Approximate values from a learned model for known or invented materials:

At the ML-r2SCAN meta-GGA level, Pd and Ni on each other's sites in orthorhombic Y2In6Ni4Pd (Pmmm) (charge: 0) shows an energy required to interchange two atoms on nearby lattice sites of 0.13 eV. According to ML-r2SCAN meta-GGA, O and In on each other's sites in Na5InO4 (Pmmn) (charge: 0) has an energy required to interchange two atoms on nearby lattice sites of 6.23 eV. At the ML-r2SCAN meta-GGA level, Zn and Sr on each other's sites in cubic Sr6Mg23Zn (Fm-3m) (charge: 0) shows an energy required to interchange two atoms on nearby lattice sites of 1.67 eV. At the ML-r2SCAN meta-GGA level, Ni and Hf on each other's sites in Hf4CoNiP2 (Pm) (charge: 0) shows an energy required to interchange two atoms on nearby lattice sites of 3.54 eV.